At the ML-r²SCAN+rVV10 with HSE06 band edges level, a TiAl(101) coating on YOF(0001) (rhombohedral oxyfluoride type) shows a ΦBn of 2.13 eV.
At the ML-r²SCAN+rVV10 with HSE06 band edges level, a Cu(001) coating on BaO(001) (rock salt type) shows a ΦBn of 1.30 eV.
According to ML-r²SCAN+rVV10 with HSE06 band edges, a TiAl(101) coating on ZnAl2O4(001) (spinel type) has a ΦBn of 1.87 eV.
At the ML-r²SCAN+rVV10 with HSE06 band edges level, a Pt3Sn(111) coating on BaO-terminated BaZrO3(001) (cubic perovskite type) shows a ΦBn of 2.23 eV.
At the ML-r²SCAN+rVV10 with HSE06 band edges level, Mo(110) on CaSnO3(001) (orthorhombic perovskite structure) shows a ΦBn of 0.17 eV.
According to ML-r²SCAN+rVV10 with HSE06 band edges, Sb(0001) on MoO3(100) (molybdite structure) has a ΦBn of 0.42 eV.
According to ML-r²SCAN+rVV10 with HSE06 band edges, a Re(0001) coating on YTaO4(010) (M′-fergusonite type) has a ΦBn of 1.17 eV.
At the ML-r²SCAN+rVV10 with HSE06 band edges level, a Ni(001) coating on TiO2-terminated BaTiO3(001) (cubic perovskite type) shows a ΦBn of 0.14 eV.
At the ML-r²SCAN+rVV10 with HSE06 band edges level, a Cr(110) coating on SnO(001) (litharge type) shows a ΦBn of -0.18 eV.
At the ML-r²SCAN+rVV10 with HSE06 band edges level, Ru(0001) on CaSnO3(001) (orthorhombic perovskite structure) shows a ΦBn of 0.74 eV.
At the ML-r²SCAN+rVV10 with HSE06 band edges level, a Ti(0001) coating on Nb2O5(111) (B-type pentoxide type) shows a ΦBn of 0.33 eV.
According to ML-r²SCAN+rVV10 with HSE06 band edges, a Sn(100) coating on LiGaO2(100) (β-NaFeO2 type) has a ΦBn of 1.62 eV.